These calculated values have been blurred a little, so none is exact.

Entry for F on O's site next to Si on La's site in hexagonal La2O3 (P-3m1): approximate HSE06 metastable (-1/-2) CTL below the CBM = 0.4 eV.
System: Ga on Si's site next to P on Si's site in 4H-SiC (P63mc); functional: approximate HSE06; Eb for neutral pair from neutral constituents (positive means attraction): 3.00 eV.
In the approximate r2SCAN (Ansatz, relaxing) description of a Σ5(310) tungsten grain boundary with hydrogen segregated to interstitial site 1 in a 2-fold supercell, the average segregation energy per defect is about -1.00 eV.
Entry for ZrSe2 on HfNBr: approximate r2SCAN+rVV10 with HSE06 band edges conduction band lineup (ZrSe2 measured from HfNBr) = -1.35 eV.
Using approximate HSE06, we find that the metastable (+1/0) CTL above the VBM for a Ta–Sr defect pair (Ta_Zr–Sr_Zr) in monoclinic ZrO2 (remark: the host may rearrange around Sr_Zr–Ta_Zr(+1)) is 0.94 eV.
The approximate r2SCAN+rVV10 with HSE06 band edges result for the valence band lineup (MgPSe3 measured from Bi2Te2Se) of a Bi2Te2Se/MgPSe3 van der Waals heterostructure (remark: this method failed a lab check: barrier for holes) is -0.87 eV.
The approximate r2SCAN with HSE06 band edges functional places the n-type SBH for a C49-TiSi2/Si(001) Schottky contact, with interfacial Y (remark: this method failed its lab check) at about 0.53 eV.
For the (+1/-1) CTL above the VBM for a Sn–N defect pair (Sn_Hf–N_O) in monoclinic HfO2 (P21/c, monoclinic), the approximate PBE0 value is about 2.18 eV.
Next is the ZnSSe (Se fraction 0.6875)/GaAsP (P fraction 0.3125) heterojunction, strained to GaAs (110) (remark: this method failed a lab check: barrier for electrons), where approximate HSE06 + SOC puts the conduction band lineup (GaAs0.6875P0.3125 measured from ZnS0.3125Se0.6875) at 0.33 eV.
For the energy difference ΔE (substitutional site in the 3rd Ge atomic plane minus main interfacial site) of Pb_Ge or Pb_Si at the Si0.5Ge0.5/Ge(001) heterointerface (1.55×10¹⁴/cm²) (remark: the alloy is an ordered stand-in), approximate r2SCAN yields -0.03 eV.
Entry for Al0.25Ga0.75As on GaAs(001) with F incorporated interstitially at the interface (1.56×10¹⁴/cm²): approximate r2SCAN bulk-to-interface segregation energy ΔE_seg (Al0.25Ga0.75As bulk reference) = about 0.02 eV.
